These calculated values have been blurred a little, so none is exact.

The short answer is that the approximate HSE06 hybrid DFT migration energy in the (0 0 1) plane for Moᵢ diffusion in hexagonal BN (P6₃/mmc, no. 194, 2+ charge state, unpaired electrons: 2) is 1.50 eV.
What does approximate PBE0 give for the pair binding energy (positive if bound) for C_{O}⁺⁴ + Vac_{O}⁺² → (C_{O}-Vac_{O})⁺⁶ of the C_{O}–Vac_{O} pair in monoclinic O₂Zr (remark: C_O–v_O(+6) may not be converged; the host may rearrange around C_O(+4))? about -0.1 eV.
If you need the pair binding energy (positive if bound) for EF at midgap for the Ge_{Si}–Se_{Si} pair in diamond cubic Si, approximate HSE06 hybrid DFT gives about 0.10 eV.
For reference, the approximate HSE06 hybrid DFT pair binding energy (positive if bound) for neutral pair from neutral constituents for Sc on Hf's site next to Sr on Hf's site in monoclinic HfO2 (P21/c) (remark: the host may rearrange around Sc_Hf–Sr_Hf(0); the host may rearrange around Sr_Hf(0)) is about 1.4 eV.
Estimated Schottky barrier to the valence band for a film of Fm3̄m AcH₂(110) on Imma Zn₂SnO₄(010) [spinel (110)] (remark: this method failed a lab check: a barrier's change between two metals on one substrate) (approximate r2SCAN+rVV10 with HSE06 band edges): about 2.12 eV.
Checked the approximate r2SCAN meta-GGA E(+3/+1) - E_VBM for the In_{Ga}–Gaᵢ pair in wurtzite GaN (P6₃mc, no. 186) and got about 0.99 eV.
